# Predictions of a model fitted to DFT for known or invented materials

With ML-hybrid DFT (HSE06), we obtain for the Al_Mg defect in BaMg5Bi4 in P-3m1 (remark: further charges may be stable) an acceptor ionization energy (-/0) of 0.64 eV.